Machine-learning estimates, not calculations

| Crystal | Symmetry | System | Functional | Result |
|---|---|---|---|---|
| monoclinic hafnium oxide | #14 | In–Si complex (In(Hf)–Si(O)) | ML-predicted HSE06 | binding energy of the complex (positive means attraction) for In(Hf)′ + Si(O)•• ⇌ (In(Hf)–Si(O))• 1.3 eV |
| alpha-Al2O3 | R-3c | Ta on Al's site next to Ti on Al's site | ML-predicted HSE06 | binding energy of the complex (positive means attraction) for Fermi energy at the valence band edge -0.78 eV |
| 2H-WSe2 | P63/mmc | Ag on W's site next to F on Se's site | estimated HSE06 | binding energy of the complex (positive means attraction) for neutral defects 1.99 eV |
| rhombohedral perovskite lanthanum aluminate | - | B–Ca complex (B(Al)–Ca(La)) | surrogate HSE06 | binding energy of the complex (positive means attraction) for B(Al)× + Ca(La)′ ⇌ (B(Al)–Ca(La))′ 0.05 eV |
| zinc oxide (ZnO) | - | La–vacancy complex (La(Zn)–V(Zn)) | ML-estimated HSE06 | binding energy of the complex (positive means attraction) for Fermi energy at the valence band edge 0.53 eV |
| gallium arsenide (GaAs) | - | F–Mg complex (F(As)–Mg(Ga)) | surrogate HSE06 | binding energy of the complex (positive means attraction) for Fermi energy at the conduction band edge 1.04 eV |
| 4H-silicon carbide | #186 | O–Li complex (O(C)–Liᵢ) | ML-predicted HSE06 | binding energy of the complex (positive means attraction) for O(C)× + Liᵢ• ⇌ (O(C)–Liᵢ)• 1.36 eV |
| gallium nitride (GaN) | - | Ca–Y complex (Ca(Ga)–Y(Ga)) | ML-estimated HSE06 | binding energy of the complex (positive means attraction) for Ca(Ga)′ + Y(Ga)× ⇌ (Ca(Ga)–Y(Ga))′ -0.07 eV |
| baddeleyite (zirconia) | - | Li–Sc complex (Li(Zr)–Sc(Zr)) | estimated HSE06 | binding energy of the complex (positive means attraction) for Li(Zr)′ + Sc(Zr)′ ⇌ (Li(Zr)–Sc(Zr))′′ 0.16 eV |
| C | Fd-3m | vacancy of C next to interstitial N | ML-predicted HSE06 | binding energy of the complex (positive means attraction) for V(C)• + Nᵢ• ⇌ (V(C)–Nᵢ)•• 5.91 eV |
| HZO (HfZrO₄) | #7 | Re–Y complex (Re(Hf)–Y(Hf)), chemically ordered alloy | estimated HSE06 | binding energy of the complex (positive means attraction) for Re(Hf)• + Y(Hf)′ ⇌ (Re(Hf)–Y(Hf))× 0.2 eV |
| 2H-molybdenum disulfide | #194 | Ca–Hf complex (Ca(Mo)–Hf(Mo)) | ML-predicted HSE06 | binding energy of the complex (positive means attraction) for Fermi energy at the valence band edge 0.86 eV |